crystal, symmetry, functional, frequency ω of the strongest infrared-active mode [1/cm]
SrNiF₄, Cmc2₁, ML-r2SCAN+U and HSE06, 298
Ba₂Fe₃Cu₄IrO₁₂, P-1, ML-r2SCAN and HSE06, 490
InZrF5, P21/c, ML-r2SCAN, 432
LiSr₃Be₃(BO₃)₃F₄, R3m, ML-r2SCAN, 1256
KCs₂TaSe₄, Ama2, ML-r2SCAN+rVV10 and r2SCAN, 282
Pb(SH)Br, Pnma, ML-r2SCAN, 257
Pr₁₁Y₅O₂₄, C2, ML-r2SCAN and HSE06, 293
Na₇Sb₂Te₄Pb₈, I4₁/acd, ML-r2SCAN, 77
NiSb₂F₈, C2/c, ML-r2SCAN+U and HSE06, 445
AcAgS₂, P2₁/c, ML-r2SCAN, 155
Lu₅Y₁₁O₂₄, P1, ML-r2SCAN, 329
SrAgHgRh₂S₆, P2₁/c, ML-r2SCAN, 311